compound & symmetry & case & theory & remark & result \\
\hline
Sr4BiSbO & I4mm & - & ML-r²SCAN and r²SCAN+rVV10 & - & electronic permittivity 7.56 \\
Sr4ZrSn5O16 & Cm & at 300 K & ML-r²SCAN & - & isotopically pure lattice thermal conductivity 6.2 W/(m K) \\
Al(111)/HfS2 monolayer contact & - & - & ML-r²SCAN+rVV10 with HSE06 band edges & this method failed a lab check & electron barrier 0.28 eV \\
cubic ScPd3(100)/TiO2(101) (I41/amd) Schottky contact & - & - & ML-r²SCAN+rVV10 with HSE06 band edges & this method failed a lab check & electron barrier 0.10 eV \\
Y2Al3Si & Pmm2 & - & ML-r²SCAN & - & shear modulus 61 GPa \\
CaLa4N4 & I4/m & (310) slab & ML-r²SCAN & - & work function 2.25 eV \\
Sn gate electrode on a-ZrO2, with 7 interfacial O atoms per nm² & - & - & ML-r²SCAN & a learned potential made the glass; this method failed a lab check & effective work function 4.65 eV \\
Be3Cd3Te2Mo2O16 & P-1 & - & ML-r²SCAN+U and HSE06 & - & electronic permittivity 3.82 \\
fcc Al(100)/tetragonal ZnCN2(110) Schottky contact & - & - & ML-r²SCAN+rVV10 with HSE06 band edges & this method failed a lab check & electron barrier 2.28 eV \\
AgB3Te8N18O6 & Pmm2 & - & ML-PBEsol & - & shear modulus 21.3 GPa \\
K2CdPb & Cmcm & 300 K & ML-r²SCAN & - & isotopically pure lattice thermal conductivity 0.60 W/(m K) \\
La3CuO5 & P63/mmc & - & ML-r²SCAN & - & static dielectric constant 19.6 \\
Cu4CrTe4 & I-42m & - & ML-HSE06 & - & predicted band gap 0.00 eV \\
NdRuBi2 & P4/nmm & (113) slab & ML-r²SCAN+rVV10 & - & work function 3.94 eV \\
orthorhombic ScAlN2(110) [wurtzite (10-10)] grown on palmierite-type Sr3V2O8(01-12), fit 2 & - & - & ML-r²SCAN+rVV10 with HSE06 band edges & - & valence offset (film less substrate) 2.55 eV \\
TaNb2Mn8Al & P3m1 & - & ML-r²SCAN & - & predicted band gap 0.00 eV \\